Estimates, from a fitted model

For each compound: ML-estimated bulk modulus [GPa]; ML-estimated formation enthalpy [eV/atom]; ML-estimated isotropic shear modulus [GPa]; ML-estimated thermal conductivity [W/(cm K)]
Gd3Y5O12 (P1) | 140 -3.88 64 0.057
potassium osmium oxide (KOsO3) | 140 -1.47 67 0.081
CCaO2 | 62 -2.29 24 0.054
cesium cobalt chloride (Cs3Co2Cl9) | 13 -1.59 6.3 0.0076
H2O9Ti2Zn4 | 90 -2.17 41 0.0268
DyMgC4N4Cl5 | 17 -0.74 8 0.0187
lanthanum zinc cadmium phosphide (La11Zn5.2Cd0.8P12) | 71 -1.30 39 0.0145
mercury magnesium sulfide (Hg2MgS3) | 54 -0.69 17 0.0095